Q: What does ML-r²SCAN give for Mo2InLiO8 [P21/c] (temp. 300 K)?
A: The isochoric heat capacity is 2.61 MJ/(m³ K).

Q: What does ML-r²SCAN+U give for Ni3CaFr4F12 [R-3m] (temp. 300 K)?
A: The isochoric heat capacity is 2.21 MJ/(m³ K).

Task: estimate the ML-r²SCAN+rVV10 result for BeZn2TeSe2 [P-1] (at 300 K).
Answer: isochoric heat capacity 1.66 MJ/(m³ K)

Q: What does ML-r²SCAN+rVV10 give for TaOF3 [Aem2] (at 300 K)?
A: The isochoric heat capacity is 2.47 MJ/(m³ K).

Q: What does ML-r²SCAN+U give for PdNi3Ba3O8 [R-3m] (temp. 300 K)?
A: The isochoric heat capacity is 2.44 MJ/(m³ K).

Q: What does ML-r²SCAN give for Li2CdSnTe2S2 [C2] (at 300 K)?
A: The isochoric heat capacity is 1.39 MJ/(m³ K).

Q: What does ML-r²SCAN+rVV10 give for CdMg3Te4 [P-43m] (at 300 K)?
A: The isochoric heat capacity is 1.17 MJ/(m³ K).

Q: What does ML-r²SCAN give for LaSiAs3 [P21/c] (temp. 300 K)?
A: The isochoric heat capacity is 1.54 MJ/(m³ K).

Q: What does ML-r²SCAN+rVV10 give for Mo5MnTbS8 [P1] (temp. 300 K)?
A: The isochoric heat capacity is 1.97 MJ/(m³ K).

Q: What does ML-r²SCAN give for Rb2Th4SbO24As5 [C2] (temp. 300 K)?
A: The isochoric heat capacity is 2.03 MJ/(m³ K).

Q: What does ML-r²SCAN give for InHg2AgS4 [Pmn21] (temp. 300 K)?
A: The isochoric heat capacity is 1.52 MJ/(m³ K).

Task: estimate the ML-r²SCAN result for Sn2ZnHgNa4S8 [C2] (temp. 300 K).
Answer: isochoric heat capacity 1.55 MJ/(m³ K)

Q: What does ML-r²SCAN give for ScNa2F5 [Cmcm] (temp. 300 K)?
A: The isochoric heat capacity is 2.43 MJ/(m³ K).

Q: What does ML-r²SCAN+rVV10 give for ZnLa14Te22 [C2] (temp. 300 K)?
A: The isochoric heat capacity is 1.17 MJ/(m³ K).

Q: What does ML-r²SCAN give for CuCaSe2O6 [C2/m] (temp. 300 K)?
A: The isochoric heat capacity is 2.17 MJ/(m³ K).

Q: What does ML-r²SCAN give for BaSiV2O8 [P-3] (at 300 K)?
A: The isochoric heat capacity is 2.12 MJ/(m³ K).

Q: What does ML-r²SCAN+rVV10 give for Cs2UO2Cl4 [P21/c] (at 300 K)?
A: The isochoric heat capacity is 1.31 MJ/(m³ K).

Q: What does ML-r²SCAN give for Rb2SnP2O8 [P-3] (temp. 300 K)?
A: The isochoric heat capacity is 1.81 MJ/(m³ K).

Q: What does ML-r²SCAN give for SnTmCuS4 [Imma] (temp. 300 K)?
A: The isochoric heat capacity is 1.78 MJ/(m³ K).

Task: estimate the ML-r²SCAN result for ZrZnLi2O4 [I-4m2] (temp. 300 K).
Answer: isochoric heat capacity 3.20 MJ/(m³ K)

Q: What does ML-r²SCAN+U give for Mg2ScNbO6 [R3] (at 300 K)?
A: The isochoric heat capacity is 2.83 MJ/(m³ K).

Task: estimate the ML-r²SCAN result for BaSi7P10 [P1] (temp. 300 K).
Answer: isochoric heat capacity 1.62 MJ/(m³ K)

Task: estimate the ML-r²SCAN+rVV10 result for AgS [C2/m] (at 300 K).
Answer: isochoric heat capacity 1.85 MJ/(m³ K)

Q: What does ML-r²SCAN+U give for Cr2Y4O9 [P-3c1] (temp. 300 K)?
A: The isochoric heat capacity is 2.54 MJ/(m³ K).